Estimated by a model fitted to DFT

{"formula": "La(111)–HfO2(001) (tetragonal zirconia structure) interface", "xc": "ML-r2SCAN+rVV10", "remark": "this method failed a lab check: a work of adhesion's change between two substrates", "W_sep [J/m^2]": 1.83}
{"formula": "AgInTe2(110) (I-42d)/InGaSb2(100) (P-4m2) [zincblende (110)]", "xc": "ML-r2SCAN+rVV10", "W_sep [J/m^2]": 0.98}
{"formula": "SrHg(100) (Pm-3m)/KBrO3(11-20) (R3m)", "xc": "ML-r2SCAN+rVV10", "remark": "this method failed a lab check: work of separation", "W_sep [J/m^2]": 4.26}
{"formula": "V6Si5(010) (Ibam)/BaSi2O5(100) (Pnma)", "xc": "ML-r2SCAN+rVV10", "remark": "this method failed a lab check: work of separation", "W_sep [J/m^2]": 1.01}